Estimates, from a fitted model

Columns: ML-estimated band gap energy [electron volts]; ML-estimated Debye temperature Θ_D [K]; ML-estimated total thermal conductivity [W/(m K)]
Li4P2Se9Zr is 1.74 216 1.0
Ge3.68Si0.32TeO3 is 1.51 251 1.5
Nb6O19Te2 is 3.19 393 1.6
KLiZnS1.5O0.5 (I4/mmm) is 3.60 343 2.0
AlAs0.6Sb0.4 is 1.69 343 25
LiTaAs2 is 0.73 224 7.8
BeHgS2 is 2.49 273 1.7
Br4I2K2Te is 1.70 127 0.47
Cs2InAgPd3Br12 is 1.55 125 0.44
Sn0.83Ge0.17Se is 0.88 188 0.78
BeMgN4Si2 is 6.17 991 17
FMnSeSr is 2.11 279 3.2
Co2Se4Zn is 0.61 296 3.1
Tl0.94Cu0.06Lu2AsS7 is 2.12 216 1.0
CuP2PrS6 is 2.44 258 1.3
BrFeNd2O4 is 2.05 335 3.7
I6Li2Pt is 1.20 131 1.0
Na2In2SiS5.95Se0.05 is 3.28 226 1.3
AgS2Tl is 1.31 169 1.1
KLuS1.85Se0.15 (R-3m) is 3.82 281 3.0
Ti0.51Mg0.49O2 is 3.51 630 4.1
Cd0.27Zn0.73Se is 2.30 242 3.8
GaAs0.08Sb0.92 is 0.66 275 14
Cl10Cs4Pd3 (I-42d) is 1.92 130 0.8
ClH6LiO3Te4 is 2.75 189 0.9
AlMo2O13V3 is 1.42 435 2.4
Ga1.69Fe0.31O3 is 3.16 566 7.3
AlAs0.66Sb0.34 is 1.75 351 25
Fe2.273Mn0.493V0.2O4 is 1.63 504 5.9
Li2Ni(SeO3)2 is 3.98 382 2.2
Mo2O9SrTe is 3.14 305 1.3
Ca2.56Gd1.44Sb3 (I-43d) is 0.54 230 1.5